# Predictions of a model fitted to DFT for possibly hypothetical materials (not first-principles results)

(112)-oriented Ca3LaAg2F11 surface [Pmm2] / ML-r2SCAN / surface energy per unit area: 0.58 J/m^2
(01-18)-oriented SrMg16Al12 surface [R3m] / ML-r2SCAN / surface energy per unit area: 0.78 J/m^2